{"formula": "Si/Si0.125Ge0.75Sn0.125 on Si(001)", "xc": "ML-HSE06 with spin–orbit coupling", "remark": "this method failed a lab check", "VBO (Si relative to Si₀.₁₂₅Ge₀.₇₅Sn₀.₁₂₅) [eV]": -1.2}
{"formula": "magnesium sulfide/Zn₀.₄₃₇₅Mg₀.₅₆₂₅S₀.₉₃₇₅Te₀.₀₆₂₅ interface on AlSb(001)", "xc": "ML-HSE06 with spin–orbit coupling", "remark": "this method failed a lab check", "VBO (MgS relative to Zn₀.₄₃₇₅Mg₀.₅₆₂₅S₀.₉₃₇₅Te₀.₀₆₂₅) [eV]": -1.0}
{"formula": "AlGaSb (Al content 37.5%)/Cd₀.₇₅Mg₀.₂₅S₀.₅Se₀.₅ interface on GaSb(001)", "xc": "ML-HSE06 with spin–orbit coupling", "remark": "this method failed a lab check", "VBO (Al₀.₃₇₅Ga₀.₆₂₅Sb relative to Cd₀.₇₅Mg₀.₂₅S₀.₅Se₀.₅) [eV]": 1.7}
{"formula": "aluminum antimonide/InGaAs (In content 31.25%) interface on InP(001)", "xc": "ML-HSE06 with spin–orbit coupling", "remark": "this method failed a lab check", "VBO (AlSb relative to In₀.₃₁₂₅Ga₀.₆₈₇₅As) [eV]": 0.4}
{"formula": "In₀.₂₅Ga₀.₇₅As₀.₁₈₇₅Sb₀.₈₁₂₅/In₀.₃₁₂₅Al₀.₆₈₇₅As₀.₂₅Sb₀.₇₅ interface on InSb(001)", "xc": "ML-HSE06 with spin–orbit coupling", "remark": "this method failed a lab check", "VBO (In₀.₂₅Ga₀.₇₅As₀.₁₈₇₅Sb₀.₈₁₂₅ relative to In₀.₃₁₂₅Al₀.₆₈₇₅As₀.₂₅Sb₀.₇₅) [eV]": 0.3}
{"formula": "AlAsP (P content 81.25%)/Al₀.₆₈₇₅Ga₀.₃₁₂₅As₀.₂₅P₀.₇₅ interface on GaP(110)", "xc": "ML-HSE06 with spin–orbit coupling", "remark": "this method failed a lab check", "VBO (AlAs₀.₁₈₇₅P₀.₈₁₂₅ relative to Al₀.₆₈₇₅Ga₀.₃₁₂₅As₀.₂₅P₀.₇₅) [eV]": -0.2}
{"formula": "AlAsSb (Sb content 75%)/In₀.₄₃₇₅Al₀.₀₆₂₅Ga₀.₅As interface on MgTe(110)", "xc": "ML-HSE06 with spin–orbit coupling", "remark": "this method failed a lab check", "VBO (AlAs₀.₂₅Sb₀.₇₅ relative to In₀.₄₃₇₅Al₀.₀₆₂₅Ga₀.₅As) [eV]": -0.1}
{"formula": "zinc telluride/In₀.₄₃₇₅Al₀.₁₈₇₅Ga₀.₃₇₅As₀.₄₃₇₅P₀.₅₆₂₅ interface on AlAs(001)", "xc": "ML-HSE06 with spin–orbit coupling", "remark": "this method failed a lab check", "VBO (ZnTe relative to In₀.₄₃₇₅Al₀.₁₈₇₅Ga₀.₃₇₅As₀.₄₃₇₅P₀.₅₆₂₅) [eV]": 0.6}
{"formula": "Si₀.₆₈₇₅Ge₀.₂₅Sn₀.₀₆₂₅/In₀.₁₂₅Al₀.₈₇₅As₀.₄₃₇₅P₀.₅₆₂₅ interface on In₀.₁₇Ga₀.₈₃As(110)", "xc": "ML-HSE06 with spin–orbit coupling", "remark": "this method failed a lab check", "VBO (Si₀.₆₈₇₅Ge₀.₂₅Sn₀.₀₆₂₅ relative to In₀.₁₂₅Al₀.₈₇₅As₀.₄₃₇₅P₀.₅₆₂₅) [eV]": 0.8}
{"formula": "Al₀.₈₇₅Ga₀.₁₂₅P₀.₆₈₇₅Sb₀.₃₁₂₅/AlGaAs (Al content 43.75%) interface on MgS(110)", "xc": "ML-HSE06 with spin–orbit coupling", "remark": "this method failed a lab check", "VBO (Al₀.₈₇₅Ga₀.₁₂₅P₀.₆₈₇₅Sb₀.₃₁₂₅ relative to Al₀.₄₃₇₅Ga₀.₅₆₂₅As) [eV]": 0.1}
{"formula": "gallium arsenide/Al₀.₆₂₅Ga₀.₃₇₅As₀.₆₂₅Sb₀.₃₇₅ interface on AlP(001)", "xc": "ML-HSE06 with spin–orbit coupling", "remark": "this method failed a lab check", "VBO (GaAs relative to Al₀.₆₂₅Ga₀.₃₇₅As₀.₆₂₅Sb₀.₃₇₅) [eV]": -0.3}
{"formula": "GaAsSb (Sb content 37.5%)/MgS₀.₃₇₅Se₀.₃₁₂₅Te₀.₃₁₂₅ interface on InP(110)", "xc": "ML-HSE06 with spin–orbit coupling", "remark": "this method failed a lab check", "VBO (GaAs₀.₆₂₅Sb₀.₃₇₅ relative to MgS₀.₃₇₅Se₀.₃₁₂₅Te₀.₃₁₂₅) [eV]": 1.6}